Estimates for ideal, clean interfaces

- RbHoO2(10-11) [R-3m] covered by NiSi2(111) [Fm-3m]: ML-r²SCAN+rVV10 (remark: this method failed a lab check: work of separation) interfacial work of separation 0.7 J/m^2
- Fm-3m NdTe(100) on P-6m2 TaN(10-10): ML-r²SCAN+rVV10 interfacial work of separation 1.5 J/m^2
- P4/mmm CoPt(001) on I-42d CdSiAs2(110): ML-r²SCAN+rVV10 (remark: this method failed a lab check: work of separation) interfacial work of separation 3.1 J/m^2
- SrAg5(0001) [P6/mmm] covered by LiGa(111) [Fd-3m]: ML-r²SCAN+rVV10 interfacial work of separation 1.4 J/m^2
- MgAu(110) [Pm-3m] covered by Nb3Se4(10-10) [P63/m]: ML-r²SCAN+rVV10 interfacial work of separation 1.2 J/m^2
- I4/mmm NbGa3(112) on F-43m ZnTe(110): ML-r²SCAN+rVV10 (remark: this method failed a lab check: work of separation) interfacial work of separation 0.8 J/m^2
- P-3m1 CaZn2P2(10-11) on Pm-3m KMgF3(100): ML-r²SCAN+rVV10 interfacial work of separation 0.7 J/m^2
- Fm-3m Ir(111) on Pm-3n Nb3Sn(110): ML-r²SCAN+rVV10 interfacial work of separation 5.8 J/m^2